Surrogate-model predictions

{"formula": "cubic Cu15Si4(100) covered by cubic HfN(100)", "xc": "ML-predicted r2SCAN+rVV10", "work of separation per unit area [J m⁻²]": 2.48}